Surrogate-model predictions

[estimated r2SCAN+rVV10] hexagonal TiB₂(101̄1) on top of hexagonal Ta₄AlC₃(0001): interfacial work of separation = 4.63 J/m2
[estimated r2SCAN+rVV10] TaN(101̄0) (P6̄2m) on top of tetragonal BaAu₂O₄(110) (remark: this method failed a lab check: work of separation): interfacial work of separation = 3.96 J/m2
[estimated r2SCAN+rVV10] H-phase Ti₂AlN(0001) on top of orthorhombic Rb₂Se₃(110) (remark: this method failed a lab check: work of separation): interfacial work of separation = 2.32 J/m2
[estimated r2SCAN+rVV10] 413 MAX phase AlTi₄N₃(0001) on top of CsCl-type YAg(110): interfacial work of separation = 2.98 J/m2
[estimated r2SCAN+rVV10] Cu3Au-type HfIr₃(111) on top of α-Ti₃AlC₂(0001): interfacial work of separation = 5.64 J/m2
[estimated r2SCAN+rVV10] hexagonal perovskite Ba₅Nb₄O₁₅(0001) on top of rhombohedral RbTmO₂(0001): interfacial work of separation = 0.7 J/m2
[estimated r2SCAN+rVV10] Pb(111)/BeO(101̄0) stack (remark: this method failed a lab check: a work of adhesion's change between two substrates): interfacial work of separation = 0.4 J/m2
[estimated r2SCAN+rVV10] I-42d SiO2(110) on P3121 BeF2(10-11): interfacial work of separation = 1.98 J/m2
[estimated r2SCAN+rVV10] Fdd2 Ba3P4(010) on P63/mmc MoTe2(0001): interfacial work of separation = 0.44 J/m2
[estimated r2SCAN+rVV10] hexagonal Re(0001) on top of cubic CaO(100) (remark: this method failed a lab check: work of separation): interfacial work of separation = 1.15 J/m2
[estimated r2SCAN+rVV10] foordite SnNb₂O₆(001) on top of tetragonal MnF₂(101): interfacial work of separation = 1.04 J/m2
[estimated r2SCAN+rVV10] tetragonal LuVO₄(110) on top of wurtzite-stannite Cu₂CdSiS₄(110): interfacial work of separation = 0.52 J/m2